1. AlGaN2(0001) with a TiCu overlayer: ML-r2SCAN with HSE06 band edges (remark: this method failed a lab check) n-type barrier height 1.20 eV
2. BiOs on amorphous ZrO2: ML-r²SCAN (remark: a learned potential made the glass; this method failed a lab check) Φm,eff 4.27 eV
3. CaZn2Si2 (#12), (100) slab: ML-r²SCAN E_surf 0.84 J m-2
4. CdZnTe2(001) with an AgZn overlayer: ML-r2SCAN with HSE06 band edges (remark: this method failed a lab check) n-type barrier height 0.63 eV
5. Y6Fe7Co14Cu5 (#147), (0001) slab: ML-RPBE adsorption energy of atomic hydrogen at the GGA-RPBE level -0.50 eV
6. Sn4Se3S (Pmn21): ML-r²SCAN me* 0.29 mₑ
7. largely disordered AlTc/a-HfO2 gate stack: ML-r²SCAN (remark: a learned potential made the glass; this method failed a lab check) Φm,eff 3.94 eV
8. Ce3TeO8 (#8), (010) slab: ML-r2SCAN+rVV10 E_surf 0.98 J m-2
9. ScV5ClF18 (#1): ML-r2SCAN+U (remark: without LO-TO splitting) top zone-centre optical mode 652 cm-1
10. Sr2MnSe2F2 (#115): ML-r²SCAN shear elastic modulus 28.7 GPa
11. Co(0001) deposited on TiSi-ended Ti5Si3(10−11): ML-r2SCAN+rVV10 (remark: this method failed a lab check) interfacial cleavage energy 3.80 J m-2
12. Ni82Ta6Si6B6 amorphous alloy: ML-r²SCAN (remark: a learned potential made the glass) formation energy per atom (E_form) -0.10 eV/atom
13. BaLaCuS3 (#62), (101) slab, from the bulk band edges: ML-r2SCAN+rVV10 ionization energy 5.16 eV
14. HfMn9Al2 (P4/mmm): ML-r²SCAN intraband plasma frequency 2.43 eV
15. AuTa3V8 (#156): ML-r²SCAN intraband plasma frequency 2.42 eV
16. Na(110) deposited on WO2(100): ML-r2SCAN+rVV10 (remark: this method failed a lab check) interfacial cleavage energy 1.41 J m-2